Machine-learning estimates for real and hypothetical materials:

compound	space group	functional	electron polaron effective mass [mₑ]
KLaO2	R-3m, no. 166	ML-r2SCAN	2.0
Ca2ZnAsP	Cmc21, no. 36	ML-r2SCAN+rVV10 and r2SCAN	0.4
strontium lutetium oxide	Pnma, no. 62	ML-r2SCAN	1.1
Na2Al2TeS3	C2	ML-r2SCAN	0.4
CrVBO5	C2/c, no. 15	ML-r2SCAN	2.8
Tl3AlGeO5	P2, no. 3	ML-r2SCAN	1.0
Ca3AlP3	P21, no. 4	ML-r2SCAN+rVV10 and r2SCAN	0.7
AgGd5O4S4	P-42m, no. 111	ML-r2SCAN+rVV10 and r2SCAN	1.5
VWReSe3S3	P63, no. 173	ML-r2SCAN+rVV10 and r2SCAN	0.8
ZnY2TiO6	R3	ML-r2SCAN	13
La3MnWO6S3	P63/m, no. 176	ML-r2SCAN	5
AcAl3GaPS10	Pnma	ML-r2SCAN+rVV10 and r2SCAN	2.1
RbNaAc2Dy2Ge2O11	R-3m, no. 166	ML-r2SCAN	0.7
HoY3Sc4O12	Pm	ML-r2SCAN	6
Nd5As2O10Br	C2/m, no. 12	ML-r2SCAN	1.8
LiBe2BO4	P21212, no. 18	ML-r2SCAN	0.8
CdBeS2	Immm, no. 71	ML-r2SCAN	0.34
Ba3Y4O9	R3, no. 146	ML-r2SCAN	1.1
Li3AlGeO5	Pna21	ML-r2SCAN	0.7
SrCu2Se2	Fddd, no. 70	ML-r2SCAN	0.17
Na2ZnCl4	Pbam	ML-r2SCAN	0.9
BaAgZnO3	P21/c	ML-r2SCAN	2.1
KGdSiO4	P21, no. 4	ML-r2SCAN+rVV10 and r2SCAN	13
Mg4Fe6TeSe11O	P-4m2, no. 115	ML-r2SCAN+rVV10 and r2SCAN	1.2